Estimates, from a fitted model

ML-estimated band gap energy [eV]
Ba0.6Sr0.4H2 (barium strontium hydride), 3.6
Sr6Si2Sb6Se9O10, 1.9
KNa10Nd3Co2Te12, 1.4
MgZr2(PO5)2, 5.8
BaAg2Se2 (barium silver selenide), 1.6
Cs3BiSe3 (cesium bismuth selenide), 1.9
Sb1.9Nb0.1O3, 2.9
Y2MoCO8, 3.8